Rough figures, taken from calculations and perturbed at random

[approximate HSE06 hybrid DFT] monoclinic HfO₂, Zr_Hf–F_O center: association energy (isolated defects minus complex) for F_O[0] + Zr_Hf[0] ⇌ (F_O–Zr_Hf)[0] = 0.18 eV